# A fitted model's guesses for real and hypothetical materials (not first-principles results)

## BaYPF2 in P3m1
ML-r2SCAN meta-GGA results
magnetization M: 0.000 μB per atom

## HfRhSb in F4̄3m, no. 216
ML-r2SCAN meta-GGA results
vibrational contribution to the free energy at 600 K: -163 meV/atom

## Ba₆AsP₃ in P2₁/m, no. 11
ML-r2SCAN+rVV10 shifted to the HSE06 gap results
static electronic birefringence: 0.080

## Mg₂RuGa in P4/mmm, no. 123
ML-r2SCAN meta-GGA results
position of the lowest plasmon resonance: 15.0 eV

## Ba10La5Sc3S12 in Imma
ML-r2SCAN+rVV10 results
Fermi-surface rms average of v_F: 2.55 ×10⁵ m/s

## ScMn3Ni2 in Imma
ML-r2SCAN meta-GGA results
imaginary part of the interband dielectric function at 2 eV: 22.2

## Co(0001) on B-ended AlB2(0001) (aluminium diboride structure)
ML-r2SCAN+rVV10 results
remark: this method failed a lab check
work of adhesion W_ad (at most 2γ_metal): 4.09 J/m²

## PbLaO(PO₄) in P1̄, no. 2
ML-r2SCAN + spin-orbit coupling results
valence-band linear Rashba/Dresselhaus spin-splitting coefficient: 0.0000 eV Å